Estimated by a model fitted to DFT

Within ML-r²SCAN+rVV10, P4/nmm HfSiS(001) on Im-3m Li(111) is found to have a work of separation of 1.12 J m⁻².

Pm-3n Mo3Si(100) on P42/mnm MoO2(001) was studied in ML-r²SCAN+rVV10, where its work of separation equals 3.39 J m⁻².